# Estimates from a network trained on simulations for known or invented materials

La₄Y₃ (Immm, No. 71) by ML-r2SCAN -> Drude plasma energy ħΩ_p 2.70 eV
Sb (R-3m, No. 166), S as a dilute alloying solute by ML-r2SCAN+rVV10 -> solution energy relative to the elemental solute 0.23 eV
rhombohedral MgTiO₃(10-14)/tetragonal CdZnTe₂(100) [zincblende (110)] junction by ML-r2SCAN+rVV10 (remark: this method failed a lab check) -> ideal work of separation (W_sep) 0.42 J/m²
BiSeCl (100) surface (Pnma, No. 62), from the bulk band edges by ML-r2SCAN+rVV10 -> ionization potential (IP) 6.35 eV